# A fitted model's guesses for real and hypothetical materials

ML-DFT (r2SCAN) gives a (001)-oriented ThNiBN surface in #129 a H$_{2}$O adsorption energy using the regularized-restored SCAN (r²SCAN) functional of -0.7 eV. ML-DFT (r2SCAN) predicts that LaSc2NiIr2In3 in R-3m has an E$_{f}$ of -0.7 eV atom⁻¹. an ML model of the study of adsorption in HSE06+D4 (starting from r2SCAN's structures) predicts that a (210) slab of niobium boride Nb$_{3}$B$_{2}$ in #127 has an energy change on hydrogen adsorption using the HSE06 hybrid functional with Grimme's D4 dispersion of -1.3 eV. ML-r2SCAN+U+rVV10 predicts that MnS$_{2}$Cl$_{6}$ in #12 has a conduction-band effective mass of 3 m0. ML-r2SCAN+rVV10 gives an Immm Li$_{2}$PdO$_{2}$(001)/P2$_{1}$ Te$_{2}$O$_{5}$(100) junction (remark: this method failed a lab check) a work of separation per unit area of 1.1 J/m². ML-DFT (r2SCAN) predicts that a (311) slab of barium manganese sulfide Ba$_{2}$Mn$_{2}$S$_{5}$ in #123 has a γ$_{surf}$ of 0.4 J/m². ML-r2SCAN+rVV10 gives a (11$\bar{2}$6) slab of actinium osmium oxide Ac$_{6}$OsO$_{12}$ in #148 a γ$_{surf}$ of 1.0 J/m². ML-r2SCAN with HSE06 band edges predicts that substitutional Li on the Ca site in Ca$_{2}$AsF in #227 (remark: further charges may be stable) has an acceptor ionization energy (0/−1) of 0.3 eV. ML-DFT (r2SCAN) gives a (30$\bar{3}$1)-oriented HfTa$_{2}$As$_{2}$Se surface in #187 an electron work function of 3.9 eV. ML-r2SCAN+rVV10 gives Ca$_{2}$N/1L-WSi$_{2}$N$_{4}$ a rigid work of separation of 0.8 J/m². ML-DFT (r2SCAN) predicts that the La-Y-Sc-Nb compound La$_{3}$YSc$_{3}$Nb in #44 has an E$_{f}$ of 0.1 eV atom⁻¹. ML-DFT (r2SCAN) predicts that La4PtZn2Sn in R3m has a shear modulus of elasticity of 19 GPa. ML-r2SCAN+rVV10 predicts that the gadolinium yttrium bromide GdYBr$_{6}$ in #5 has an effective mass of a hole (m*$_{h}$) of 1.7 m0. ML-HSE06+D3 gives Cu2Hf2Te3S in C2 an estimated bandgap of 0.4 eV. ML-DFT (r2SCAN) gives the Pt-Zn-Ga compound Pt$_{6}$ZnGa$_{8}$ in #148 a bulk modulus B of 153 GPa. ML-RPBE predicts that a (104) slab of Mn-Fe-Ga compound MnFe$_{3}$Ga$_{4}$ in #123 has an OH adsorption energy (RPBE) of -0.2 eV. ML-HSE06+SOC predicts that the CdTe–ZnCdTe (Zn fraction 0.3125) heterointerface, pseudomorphic on CdTe(001) (remark: this method failed a lab check) has a valence-band offset (CdTe minus Zn$_{0.3125}$Cd$_{0.6875}$Te) of -0.1 eV. ML-r2SCAN+rVV10 with HSE06 band edges predicts that Fm$\bar{3}$m Ir(111)/P$\bar{1}$ Mg$_{2}$V$_{2}$O$_{7}$(010) (remark: this method failed a lab check) has an n-type barrier height of 0.7 eV. ML-r2SCAN+rVV10 gives a (102)-oriented Li$_{3}$AsSe$_{4}$ surface in #121 a γ$_{surf}$ of 0.4 J/m². ML-DFT (r2SCAN) gives the europium zinc phosphide EuZn$_{4}$P$_{12}$ in #204 a bulk modulus B of 80 GPa. ML-r2SCAN+rVV10 predicts that Ti(10$\bar{1}$1)/1L-ZrS$_{3}$ has a rigid work of separation of 6.8 J/m². ML-r2SCAN+rVV10 with HSE06 band edges gives the I4/mcm KN$_{3}$(112)/Fd$\bar{3}$m Ge(100) interface, fit 4 a valence-band offset (KN$_{3}$ minus Ge) of -3.3 eV. ML-r2SCAN+U predicts that a (010) slab of zinc tantalum oxide ZnTaO$_{3}$ in #12 has a γ$_{surf}$ of 0.8 J/m². ML-DFT (r2SCAN) predicts that the a-ZrO$_{2}$–crystalline Nb$_{3}$HfC$_{4}$ interface (remark: a learned potential made the glass) has an unrelaxed work of adhesion of 1.9 J/m².